# ML estimates for materials that may not exist

[ML-r²SCAN with HSE06 band edges] Cu2ZnSiSeS3 in Cm, Zn vacancy, in the growth that favours it most (remark: further charges may be stable): defect formation energy of the +2 charge state for E_F at the valence band edge = 2.66 eV
[ML-r²SCAN with HSE06 band edges] ordered Hg0.5Cd0.5S in No. 31, S_{i} defect, in the growth that favours it most (remark: further charges may be stable): defect formation energy of the +2 charge state for E_F at the valence band edge = 0.47 eV
[ML-r²SCAN+rVV10 with HSE06 band edges] Mg3BeTe4 in No. 215, Mg_{Be} defect, in the growth that favours it most (remark: further charges may be stable): defect formation energy of the +2 charge state for E_F at the valence band edge = 0.75 eV
[ML-r²SCAN+rVV10 with HSE06 band edges] Ba2GaAlSe5 in No. 216, Ga_{Al} defect, in the growth that favours it most (remark: further charges may be stable): defect formation energy of the +2 charge state for E_F at the valence band edge = 0.45 eV
[ML-r²SCAN with HSE06 band edges] Y3InO6 in Ia-3, V on In's site, in the growth that favours it most (remark: further charges may be stable): defect formation energy of the +2 charge state for E_F at the valence band edge = -3.60 eV
[ML-r²SCAN with HSE06 band edges] TlNbO4 in No. 88, O_{i} defect, in the growth that favours it most (remark: further charges may be stable): defect formation energy of the +2 charge state for E_F at the valence band edge = 0.39 eV
[ML-r²SCAN with HSE06 band edges] Ra2ZrPbO6 in No. 225, V_{Ra} defect, in the growth that favours it most (remark: further charges may be stable): defect formation energy of the +2 charge state for E_F at the valence band edge = 3.31 eV
[ML-r²SCAN with HSE06 band edges] InPO4 in No. 141, O_{i} defect, in the growth that favours it most (remark: further charges may be stable): defect formation energy of the +2 charge state for E_F at the valence band edge = 2.56 eV
[ML-r²SCAN with HSE06 band edges] SrSn(TaO4)2 in No. 12, V_{Sn} defect, in the growth that favours it most (remark: further charges may be stable): defect formation energy of the +2 charge state for E_F at the valence band edge = 4.06 eV
[ML-r²SCAN+rVV10 with HSE06 band edges] ordered AlP0.5As0.5 in No. 115, Cr_{Al} defect, in the growth that favours it most (remark: further charges may be stable): defect formation energy of the +2 charge state for E_F at the valence band edge = 1.23 eV
[ML-r²SCAN with HSE06 band edges] CaTaIn4GaW2O19 in No. 15, V_{Ta} defect, in the growth that favours it most (remark: further charges may be stable): defect formation energy of the +2 charge state for E_F at the valence band edge = 4.52 eV
[ML-r²SCAN with HSE06 band edges] NaHf2(AsO4)3 in No. 167, Ni_{Na} defect, in the growth that favours it most (remark: further charges may be stable): defect formation energy of the +2 charge state for E_F at the valence band edge = -2.13 eV
[ML-r²SCAN+rVV10 with HSE06 band edges] MgCd2Se2Te in No. 36, V_{Se} defect, in the growth that favours it most (remark: further charges may be stable): defect formation energy of the +2 charge state for E_F at the valence band edge = -0.31 eV
[ML-r²SCAN with HSE06 band edges] Bi3InO7 in No. 20, V_{In} defect, in the growth that favours it most (remark: further charges may be stable): defect formation energy of the +2 charge state for E_F at the valence band edge = 2.52 eV
[ML-r²SCAN with HSE06 band edges] Ga2O3 in No. 60, O_{i} defect, in the growth that favours it most (remark: further charges may be stable): defect formation energy of the +2 charge state for E_F at the valence band edge = 2.14 eV
[ML-r²SCAN with HSE06 band edges] LaAs in No. 186, Au_{i} defect, in the growth that favours it most (remark: further charges may be stable): defect formation energy of the +2 charge state for E_F at the valence band edge = 0.76 eV
[ML-r²SCAN+rVV10 with HSE06 band edges] BaMg2As2 in No. 164, Sn_{As} defect, in the growth that favours it most (remark: further charges may be stable): defect formation energy of the +2 charge state for E_F at the valence band edge = 1.27 eV
[ML-r²SCAN+rVV10 with HSE06 band edges] WSe2 in No. 160, Se_{W} defect, in the growth that favours it most (remark: further charges may be stable): defect formation energy of the +2 charge state for E_F at the valence band edge = 3.66 eV
[ML-r²SCAN with HSE06 band edges] ordered ZnSe0.5S0.5 in No. 115, vanadium substitutional on zinc, in the growth that favours it most (remark: further charges may be stable): defect formation energy of the +2 charge state for E_F at the valence band edge = -0.12 eV
[ML-r²SCAN with HSE06 band edges] LaSc2N3 in No. 44, P_{N} defect, in the growth that favours it most (remark: further charges may be stable): defect formation energy of the +2 charge state for E_F at the valence band edge = 1.11 eV
[ML-r²SCAN with HSE06 band edges] Sr3Ga2P4 in No. 58, V_{P} defect, in the growth that favours it most (remark: further charges may be stable): defect formation energy of the +2 charge state for E_F at the valence band edge = 0.72 eV
[ML-r²SCAN+rVV10 with HSE06 band edges] BiIn3S4 in No. 9, Tb_{Bi} defect, in the growth that favours it most (remark: further charges may be stable): defect formation energy of the +2 charge state for E_F at the valence band edge = -1.02 eV
[ML-r²SCAN with HSE06 band edges] Ca2MgTeO6 in No. 12, V_{Mg} defect, in the growth that favours it most (remark: further charges may be stable): defect formation energy of the +2 charge state for E_F at the valence band edge = 2.08 eV
[ML-r²SCAN with HSE06 band edges] AgCuAl2Se4 in I-42m, Se vacancy, in the growth that favours it most (remark: further charges may be stable): defect formation energy of the +2 charge state for E_F at the valence band edge = 1.81 eV
[ML-r²SCAN with HSE06 band edges] LaPaO4 in C2/c, N on O's site, in the growth that favours it most (remark: further charges may be stable): defect formation energy of the +2 charge state for E_F at the valence band edge = -1.42 eV
[ML-r²SCAN with HSE06 band edges] K5Ag3Mo4O16 in P1, K on Ag's site, in the growth that favours it most (remark: further charges may be stable): defect formation energy of the +2 charge state for E_F at the valence band edge = 0.22 eV
[ML-r²SCAN with HSE06 band edges] ZnBO2 in No. 122, V_{Zn} defect, in the growth that favours it most (remark: further charges may be stable): defect formation energy of the +2 charge state for E_F at the valence band edge = 1.23 eV
[ML-r²SCAN with HSE06 band edges] KAsF6 in R-3m, S on F's site, in the growth that favours it most (remark: further charges may be stable): defect formation energy of the +2 charge state for E_F at the valence band edge = -3.28 eV
[ML-r²SCAN+rVV10 with HSE06 band edges] NaLi2P in No. 225, Na_{i} defect, in the growth that favours it most (remark: further charges may be stable): defect formation energy of the +2 charge state for E_F at the valence band edge = 0.81 eV
[ML-r²SCAN with HSE06 band edges] RbHfF5 in No. 64, Mn_{Hf} defect, in the growth that favours it most (remark: further charges may be stable): defect formation energy of the +2 charge state for E_F at the valence band edge = -0.41 eV
[ML-r²SCAN+rVV10 with HSE06 band edges] ordered In0.75Ga0.25As in No. 215, V_{As} defect, in the growth that favours it most (remark: further charges may be stable): defect formation energy of the +2 charge state for E_F at the valence band edge = 2.01 eV
[ML-r²SCAN with HSE06 band edges] Cu2GeO4 in No. 139, V_{Cu} defect, in the growth that favours it most (remark: further charges may be stable): defect formation energy of the +2 charge state for E_F at the valence band edge = 1.59 eV